formula & symmetry & method & electronic polarizability [Å³ per formula unit] \\
\hline
Ho3BiO6 & P-3c1 & ML-HSE & 19 \\
TlGdTa$_{2}$O$_{8}$ & P$\bar{1}$ & ML-r2SCAN and HSE06 & 20 \\
Ca$_{2}$SO$_{4}$ & C2/c & ML-HSE & 9 \\
BiNbO4 & C2/c & ML-r²SCAN & 12 \\
Ag$_{2}$MgSnSe$_{4}$ & I$\bar{4}$2m & ML-r²SCAN & 35 \\
Rb$_{2}$Al$_{2}$Sb$_{2}$O$_{7}$ & P$\bar{3}$m1 & ML-r²SCAN & 22 \\
Na3V2Br9 & P63/mmc & ML-HSE & 42 \\
KCa$_{4}$Sb$_{3}$O$_{12}$ & R3 & ML-r²SCAN & 30 \\